# Values estimated by a neural network for known or invented materials (not calculations)

Q: What does ML-r²SCAN+U and HSE06 give for MgCrF$_5$ in P2$_1$2$_1$2$_1$?
A: The highest figure of merit for piezoelectric energy harvesting is 0.27 GPa.